Predictions of a model fitted to DFT for materials that may not exist (not calculations)

Task: estimate the ML-r²SCAN+rVV10 result for C21H24O8Se2 (P1, No. 1).
Answer: effective hole mass 9.7 m_e